Values estimated by a neural network for known or invented materials (not calculations)

Calculations on NiLiTe₆ (space group #1) with ML-r2SCAN+rVV10 yield a shear modulus of 15.2 GPa. With ML-r2SCAN+rVV10 with HSE06 band edges, we obtain for CoAl₂O₄(100) [Fd3̄m]/BaTiO₃(100) [Amm2] a valence-band edge of the film above that of the substrate of -0.06 eV. Calculations on ZnPtTa(0 1 1) surface (space group #63) with ML-DFT (PBEsol) yield an electron work function of 4.43 eV. With ML-r2SCAN+rVV10, we obtain for two-layer VI₂ (remark: this method failed a lab check) a W_sep of 0.206 J/m^2.